Estimates, from a fitted model

For each compound: ML-estimated band-gap energy [electron volts]; ML-estimated formation energy [eV/at.]; ML-estimated Young's modulus [GPa]; ML-estimated Debye characteristic temperature [kelvin]; ML-estimated hardness H [GPa]
Li2CdSnWS6 | 2.1 -0.83 39.1 218 2.14
GaSb(CrO3)3 | 2.6 -2.11 268 618 14.4
Eu(CrSe2)2 | 1.1 -1.15 76 240 3.11
Al0.6In0.4As0.556Sb0.444 | 1.3 -0.35 76 278 3.85
GeTe0.12Se0.88 | 0.9 -0.27 47.6 221 1.38
Ba0.5Cd0.5CO3 (space group R-3c) | 5.0 -2.04 66 324 2.70
Nd4FeBi2Te10 | 0.19 -1.02 57 178 1.56
Ga1.01Sb0.99Se0.003 | 0.69 -0.22 80 269 4.30